Formula & Symmetry & System & Theory & Electron effective mass [m_e] \\
\hline
O8Se3V2 & P-1 & - & ML-r2SCAN & 5.8 \\
GeO3Rb2 & C2/c & carriers: electrons & ML-HSE06 with spin-orbit coupling where it matters, over all directions & 0.42 \\
LiO8Ta3 & P21/c & - & ML-r2SCAN & 2.54 \\
HgCdTeSe & I212121 & - & ML-r²SCAN+rVV10 & 0.050 \\